# Predictions of a model fitted to DFT for known or invented materials (not calculations)

[ML-r2SCAN] Au2Cu3Co4Ga3 (space group P3m1): plasmonic quality −ε1/ε2 at 633 nm = 0.42
[ML-r2SCAN] Au4La3Ca (space group I4/mmm): plasmonic quality −ε1/ε2 at 633 nm = 0.61
[ML-r2SCAN] SnPt2Sb (space group Pmmm): plasmonic quality −ε1/ε2 at 633 nm = 0.77
[ML-r2SCAN] TiLa3NTe3 (space group P4/nmm): plasmonic quality −ε1/ε2 at 633 nm = 0.00
[ML-r2SCAN] CaCu3Al5 (space group Cmcm): plasmonic quality −ε1/ε2 at 633 nm = 0.14
[ML-r2SCAN] CoFe2Tc (space group Cmcm): plasmonic quality −ε1/ε2 at 633 nm = 0.05
[ML-r2SCAN] Ag3IrCa2Ge4 (space group P-4m2): plasmonic quality −ε1/ε2 at 633 nm = 0.97
[ML-r2SCAN] Bi4PtZn3 (space group Cm): plasmonic quality −ε1/ε2 at 633 nm = 0.32